# A fitted model's guesses (not first-principles results)

Crystal  Space group  Theory  Remark  Highest phonon wavenumber at q = 0 (without LO–TO splitting) [cm^-1]
Rb2RuCl6  Fm-3m  ML-r²SCAN+rVV10  without LO-TO splitting  339
CaMoF7  P21  ML-r²SCAN+U  without LO-TO splitting  683
CaIr5  P6/mmm  ML-DFT (r2SCAN)  without LO-TO splitting  238
Ra3Te2O6  I4/mmm  ML-r²SCAN+U  without LO-TO splitting  607
Cd3Bi3SeS2O3  P4/nmm  ML-DFT (r2SCAN)  without LO-TO splitting  440
Ca3TiO5  P-1  ML-DFT (r2SCAN)  without LO-TO splitting  728
La2SeSF2  P21/c  ML-DFT (r2SCAN)  without LO-TO splitting  353
Li2ScO4  C2/m  ML-r²SCAN+U  without LO-TO splitting  1097
Ca4Ga3B36C2  Cm  ML-DFT (r2SCAN)  without LO-TO splitting  1193
BaLa2CoS5  P-4m2  ML-r²SCAN+rVV10  without LO-TO splitting  352
CsLi2Zn10Al3  P-62m  ML-DFT (r2SCAN)  without LO-TO splitting  362
CsNaTi3GeO9  P-1  ML-DFT (r2SCAN)  without LO-TO splitting  897